## Pd(001) on V-ended SrVO3(001) (cubic perovskite structure)
ML-r²SCAN+rVV10 results
interface distance d_int: 2.09 Å

## TiCrMn2 in Fm-3m
ML-r²SCAN results
ε″ (interband, 5 eV): 10.1